Predictions of a model fitted to DFT for possibly hypothetical materials (not simulated directly)

compound & symmetry & functional & remark & result \\
\hline
amorphous Si66N34 oxynitride with 93% N & - & ML-r²SCAN with HSE06's shift & a learned potential made the glass; this method failed a lab check & estimated Tauc gap 3.92 eV \\
a-Sn$_{12.4}$W$_{11.1}$Zn$_{9.2}$O$_{67.3}$ & - & ML-r²SCAN+rVV10 & a learned potential made the glass & Young's modulus E 77 GPa \\
Na2CrF4 & P21/c & ML-r²SCAN & - & static dielectric constant κ 6.48 \\
Tb5O4(SeO3)2Cl3 & C2/m & ML-HSE06 & 4f levels left out & estimated bandgap 5.50 eV \\
NaLi$_{7}$Ta$_{8}$O$_{13}$ & Fmm2, No. 42 & ML-r²SCAN & - & formation enthalpy -2.33 eV atom⁻¹ \\
amorphous Si52Sr37Fe11 oxide & - & ML-r²SCAN & a learned potential made the glass & static dielectric constant ε$_{0}$ 8.6 \\
ScNi2Si & P63/mmc & ML-r²SCAN & - & Drude plasma frequency 4.71 eV \\
a-SiO$_{2}$/a-HfO$_{2}$ interface with Sr–Li oxide interlayer (cation ratio 50:50) & - & ML-r²SCAN & a learned potential made the glass; this method failed a lab check; the HfO2 is largely crystalline & V$_{th}$ shift -1.055 V \\